All results below come from a machine-learned surrogate that estimates what the named method would give; none is a calculation or measurement. Some random noise has been added.

The estimated r2SCAN data give the segregation energy (minimum dopant energy over interface sites minus its energy within the semiconductor) for Cu at an interstitial site at the interface between Mo3Ge (A15) and Si(110) (remark: an idealized interface) as -1.6 eV.
The segregation energy (best interface site versus semiconductor bulk, negative values favour pile-up) that estimated r2SCAN assigns to the Fe interstitial at the boundary between Ge(111) and a film of ZrSi (remark: an idealized interface) is about -3.1 eV.
For reference, the estimated r2SCAN interface segregation energy (referenced to the dopant inside the semiconductor, negative if the best interface site attracts it) for substitutional As where BaGe6 meets Si(110) (remark: an idealized interface) is -1.42 eV.
Note on substitutional Se at the boundary between Si(111) and a film of Ir2Si (Co2Si type) (remark: an idealized interface): best-site segregation energy (interface minus semiconductor interior) with estimated r2SCAN is about -1.68 eV.
In this work, the interfacial segregation energy (energy at the preferred interface site, taking the semiconductor interior as zero) for the Mg (hcp)/SiGe(110) heterointerface hosting B substituting for Si (remark: an idealized interface) at the estimated r2SCAN level is about -0.2 eV.
The predicted interface segregation energy (referenced to the dopant inside the semiconductor, negative if the best interface site attracts it) for interstitial Ag at the boundary between Ge(110) and a film of Tl (remark: an idealized interface), using estimated r2SCAN, is about -2.00 eV.
In the estimated r2SCAN description of the Ti_i defect at the interface of Ge(001) with an overlayer of PdIn (remark: an idealized interface), the dopant segregation energy is -1.52 eV.
With exchange and correlation described by estimated r2SCAN, the interfacial dopant segregation energy for Mo on Si(111) with one Co atom in an interstitial position at the interface (remark: an idealized interface) is -2.5 eV.
